Estimated by a model fitted to DFT

* monoclinic ZrO2, K_i interstitial beside Ga substituting for Zr: estimated HSE06 (remark: shallow levels aren't counted) ε(+1/0) referenced to the valence band edge 0.58 eV
* wurtzite GaN, C_N-C_i complex: ML-estimated HSE06 E_B (neutral) 2.76 eV
* 4H-SiC, nearest-neighbor pair of boron substituting for carbon and substitutional arsenic on the carbon sublattice: ML-predicted HSE06 binding energy of the pair in charge state 0 0.52 eV
* HfO2 in Pca21, nearest-neighbor pair of a Na_i interstitial and Fe in place of one Hf atom: ML-predicted HSE06 equilibrium binding energy at the host's own trapped hole's level 0.07 eV
* silicon, Mn_Si substitution paired with substitutional strontium on the silicon sublattice: ML-HSE06 (remark: shallow levels aren't counted) +2/+1 thermodynamic level (from VBM) 0.04 eV
* Al2O3, Zn_i [0], corundum: estimated r2SCAN migration barrier 1.47 eV
* HfZrO4 in Pc, first-neighbour pair formed by the V_O defect and the K_i defect, an ordered alloy: ML-HSE06 complex binding energy with E_F at the host's own trapped hole's level 0.14 eV
* crystalline InGaZnO4, with Ga and Zn ordered in rows, complex of Al on the Zn site and La substituting for Ga: ML-HSE06 reaction energy gain for Al_Zn(+1) + La_Ga(+1) → Al_Zn–La_Ga(+2) -0.14 eV